Estimates, from a fitted model

Table. ML-estimated Debye temperature [K].
YZn2Bi2Te2O4, 230
BaGaSb3 (I4mm), 210
YNi3Sn9, 269
CrSI, 219
Tl2LaAg, 163
PbCo3N, 264
LuGa4Sn, 239
Cs2MnGe2O6, 268
Cr5P2.1B0.9, 613
Hf0.23Ta0.77, 212
W4Mn2Ca8, 216
HoTlNi, 216
KLuO2 (R-3m), 390
V2FeSO7, 398
Li3Zn2PO6, 509
Cs0.1Ca0.9Ni3Ir4O12, 415